These calculated values have been blurred a little, so none is exact

When Ge on Ga's site next to Zn on Ga's site in beta-Ga2O3 [C2/m] is calculated with approximate HSE06, the pair binding energy for $\mathrm{Ge_{Ga}}^{+}$ + $\mathrm{Zn_{Ga}}^{0}$ ⇌ ($\mathrm{Ge_{Ga}}$–$\mathrm{Zn_{Ga}}$)$^{+}$ (positive means attraction) is 0.17 eV.

When a defect pair of a native O interstitial and a Zr substitutional on Hf in HfO$_2$ [Pca2$_1$, #29] is calculated with approximate HSE06 (remark: the host may rearrange around Zr_Hf–O_i(+2); the host may rearrange around O_i(+2)), the pair binding energy for $\mathrm{Zr_{Hf}}^{0}$ + $\mathrm{O_{i}}^{2+}$ ⇌ ($\mathrm{Zr_{Hf}}$–$\mathrm{O_{i}}$)$^{2+}$ (positive means attraction) is -0.27 eV.

We ran approximate HSE06 on a defect pair of a Sn substitutional on Ga and a Cu substitutional on Ga in GaAs and found that its charge-state transition level (−/0) under the CBM is 1.33 eV.

When Cl on C's site next to interstitial F in 4H-SiC [P63mc] is calculated with approximate HSE06, the charge-state transition level (0/+) referenced to the VBM is 2.8 eV.

When La on Hf's site next to interstitial H in HfSiO4 [I41/amd] is calculated with approximate HSE06, the pair binding energy for $\mathrm{La_{Hf}}^{+}$ + $\mathrm{H_{i}}^{+}$ ⇌ ($\mathrm{La_{Hf}}$–$\mathrm{H_{i}}$)$^{2+}$ (positive means attraction) is 0.46 eV.

We ran approximate HSE06 on a defect pair of a Mg substitutional on B and a C substitutional on N in c-BN and found that its pair binding energy for $\mathrm{C_{N}}^{+}$ + $\mathrm{Mg_{B}}^{0}$ ⇌ ($\mathrm{C_{N}}$–$\mathrm{Mg_{B}}$)$^{+}$ (positive means attraction) is 1.6 eV.